Surrogate-model predictions for known or invented materials (not first-principles results).

[ML-r²SCAN with HSE06 band edges] BaSi2O2N2 (space group Pbcn), P on Si's site, in the growth that favours it most (remark: further charges may be stable): formation energy with Fermi level in mid gap = -0.2 eV
[ML-r²SCAN with HSE06 band edges] Hf₂N₂Se (space group P6₃/mmc), Nb_Hf defect, at the allowed chemical potentials that minimize its formation energy (remark: further charges may be stable): formation energy with Fermi level in mid gap = 0.5 eV
[ML-r²SCAN+rVV10 with HSE06 band edges] Li₂AgGaSe₅ (space group Cmc2₁), V_Se defect, at the allowed chemical potentials that minimize its formation energy (remark: further charges may be stable): formation energy with Fermi level in mid gap = 0.7 eV
[ML-r²SCAN with HSE06 band edges] Cu₃VS₄ (space group P4̄3m), P_S defect, at the allowed chemical potentials that minimize its formation energy (remark: further charges may be stable): formation energy with Fermi level in mid gap = 1.1 eV
[an ML model of the study of a defect (r²SCAN, against HSE06's band edges, with one trapped carrier's self-interaction removed)] Ge3N4 (space group P31c), Tm on Ge's site (remark: further charges may be stable): defect's formation energy in mid-gap, under the growth that favours it = 2.6 eV
[ML-r²SCAN+rVV10 with HSE06 band edges] cadmium(II) telluride (space group P6₃mc), V_Cd defect, at the allowed chemical potentials that minimize its formation energy (remark: further charges may be stable): formation energy with Fermi level in mid gap = 1.1 eV
[ML-r²SCAN with HSE06 band edges] K3YBi2Te6 (space group C2/m), Te vacancy, in the growth that favours it most (remark: further charges may be stable): formation energy with Fermi level in mid gap = 1.6 eV
[ML-r²SCAN with HSE06 band edges] tribarium diarsenate (space group R3̄m), La_Ba defect, at the allowed chemical potentials that minimize its formation energy (remark: further charges may be stable): formation energy with Fermi level in mid gap = 0.1 eV
[an ML model of the study of a defect (r²SCAN, against HSE06's band edges)] NaB₃ (space group P4/mbm), Sn_B defect (remark: further charges may be stable): defect's formation energy in mid-gap, under the growth that favours it = 4.7 eV
[ML-r²SCAN+rVV10 with HSE06 band edges] K₂AsS₂ (space group C2/m), V_K defect, at the allowed chemical potentials that minimize its formation energy (remark: further charges may be stable): formation energy with Fermi level in mid gap = 0.5 eV
[an ML model of the study of a defect (r²SCAN, against HSE06's band edges)] CeTh₃O₈ (space group R3̄m), Pt_Th defect (remark: further charges may be stable): defect's formation energy in mid-gap, under the growth that favours it = 2.8 eV
[ML-r²SCAN+rVV10 with HSE06 band edges] As2Se3 (space group C2/m), Si on As's site, in the growth that favours it most (remark: further charges may be stable): formation energy with Fermi level in mid gap = 0.9 eV
[ML-r²SCAN with HSE06 band edges] calcium pyrotantalate (space group Imma), V_O defect, at the allowed chemical potentials that minimize its formation energy (remark: further charges may be stable): formation energy with Fermi level in mid gap = -1.4 eV
[ML-r²SCAN+rVV10 with HSE06 band edges] PbSe₃ (space group P2₁/m), Se_Pb defect, at the allowed chemical potentials that minimize its formation energy (remark: further charges may be stable): formation energy with Fermi level in mid gap = 0.5 eV
[ML-r²SCAN+rVV10 with HSE06 band edges] elemental phosphorus (space group Cmce), Ge_P defect, at the allowed chemical potentials that minimize its formation energy (remark: further charges may be stable): formation energy with Fermi level in mid gap = 0.5 eV
[ML-r²SCAN+rVV10 with HSE06 band edges] gallium monophosphide (space group P6₃mc), O_P defect, at the allowed chemical potentials that minimize its formation energy (remark: further charges may be stable): formation energy with Fermi level in mid gap = 2.3 eV
[ML-r²SCAN with HSE06 band edges] Al₂Ge₂O₇ (space group C2/c), Mn_Ge defect, at the allowed chemical potentials that minimize its formation energy (remark: further charges may be stable): formation energy with Fermi level in mid gap = 1.3 eV
[ML-r²SCAN with HSE06 band edges] L-Mg₂NF, C_N defect, at the allowed chemical potentials that minimize its formation energy (remark: further charges may be stable): formation energy with Fermi level in mid gap = 2.3 eV
[ML-r²SCAN with HSE06 band edges] Ag₂BeGeS₄ (space group I4̄), Sr_Ag defect, at the allowed chemical potentials that minimize its formation energy (remark: further charges may be stable): formation energy with Fermi level in mid gap = 1.5 eV
[ML-r²SCAN+rVV10 with HSE06 band edges] ScSbTe3 (space group Pnma), N on Sb's site, in the growth that favours it most (remark: further charges may be stable): formation energy with Fermi level in mid gap = 2.3 eV
[an ML model of the study of a defect (r²SCAN, against HSE06's band edges)] Y₂ScN₃ (space group P3̄m1), Agᵢ defect (remark: further charges may be stable): defect's formation energy in mid-gap, under the growth that favours it = 5.5 eV
[ML-r²SCAN with HSE06 band edges] wurtz-stannite Cu₂MgSiSe₄, N_Se defect, at the allowed chemical potentials that minimize its formation energy (remark: further charges may be stable): formation energy with Fermi level in mid gap = 2.0 eV
[ML-r²SCAN with HSE06 band edges] Sr₄Ta₂O₉ (space group P6₃/m), V_O defect, at the allowed chemical potentials that minimize its formation energy (remark: further charges may be stable): formation energy with Fermi level in mid gap = 0.0 eV
[an ML model of the study of a defect (r²SCAN+rVV10, against HSE06's band edges)] ordered Mg₀.₈Zn₀.₂Se (space group R3m), As_Se defect (remark: further charges may be stable): defect's formation energy in mid-gap, under the growth that favours it = 1.3 eV
[ML-r²SCAN with HSE06 band edges] KNaRh2Se2O2 (space group Pc), Na vacancy, in the growth that favours it most (remark: further charges may be stable): formation energy with Fermi level in mid gap = 0.4 eV
[an ML model of the study of a defect (r²SCAN, against HSE06's band edges)] Na₃Y₄AgSe₆S₂ (space group R3̄m), V_Se defect (remark: further charges may be stable): defect's formation energy in mid-gap, under the growth that favours it = 3.1 eV
[ML-r²SCAN with HSE06 band edges] platinous sulfide (space group P4₂/m), Eu_Pt defect, at the allowed chemical potentials that minimize its formation energy (remark: further charges may be stable): formation energy with Fermi level in mid gap = 1.6 eV
[ML-r²SCAN with HSE06 band edges] MgGa₆GeP₈ (space group I4̄2m), Ge_Ga defect, at the allowed chemical potentials that minimize its formation energy (remark: further charges may be stable): formation energy with Fermi level in mid gap = 0.3 eV
[ML-r²SCAN with HSE06 band edges] ordered Ge₀.₅Si₀.₅O₂ (space group P3₁21), N_O defect, at the allowed chemical potentials that minimize its formation energy (remark: further charges may be stable): formation energy with Fermi level in mid gap = 3.2 eV
[ML-r²SCAN with HSE06 band edges] Ca₂CoTaS₆ (space group Fm3̄m), Ti_Ta defect, at the allowed chemical potentials that minimize its formation energy (remark: further charges may be stable): formation energy with Fermi level in mid gap = 0.4 eV
[ML-r²SCAN with HSE06 band edges] Ca₆N₃HI₂ (space group P3̄m1), Pr_Ca defect, at the allowed chemical potentials that minimize its formation energy (remark: further charges may be stable): formation energy with Fermi level in mid gap = -0.1 eV
[ML-r²SCAN+rVV10 with HSE06 band edges] ordered CuIn₀.₀₆₂₅Al₀.₉₃₇₅SeS (space group C2), Au_Al defect, at the allowed chemical potentials that minimize its formation energy (remark: further charges may be stable): formation energy with Fermi level in mid gap = 0.9 eV